# Output of a DFT surrogate for known or invented materials

ML-HSE06 run on C20H14MgN10 [P-1] finished: estimated band gap = 3.4 eV
ML-HSE06 run on Ta12Ru2PtRh13 [P4/nmm] finished: estimated band gap = 0.0 eV
ML-HSE06 run on Sc5As4S [I4/m] finished: estimated band gap = 0.0 eV
ML-GW (G0W0 from r2SCAN) run on Sr2Mo3O8 [P-1] finished: estimated band gap = 1.5 eV